Output of a DFT surrogate for known or invented materials (not calculations).

[ML-DFT-r2SCAN] Sc2Pt contact to AlGaN2(0001): interfacial energy σ = -0.70 J/m^2
[ML-DFT-r2SCAN] CoAl contact to 3C-SiC(001): interfacial energy σ = 2.14 J/m^2
[ML-DFT-r2SCAN] NbS contact to ZnS(110): interfacial energy σ = 0.37 J/m^2
[ML-DFT-r2SCAN] Pt3In contact to GaN(0001): interfacial energy σ = 0.81 J/m^2
[ML-DFT-r2SCAN] Pt2Si contact to GaP(110): interfacial energy σ = 0.84 J/m^2
[ML-DFT-r2SCAN] RhIn contact to CdTe(110): interfacial energy σ = 0.74 J/m^2
[ML-DFT-r2SCAN] YIr2 on InAlAs2(110): interfacial energy σ = 0.48 J/m^2
[ML-DFT-r2SCAN] RhBi contact to ZnSe(001): interfacial energy σ = 0.72 J/m^2